# Properties predicted by machine learning

crystalline Ta3BiN4 on amorphous HfO2 with 7 O/nm² between them was studied in ML-DFT-r2SCAN (remark: a learned potential made the glass), where its unrelaxed work of separation equals 3.88 J m⁻².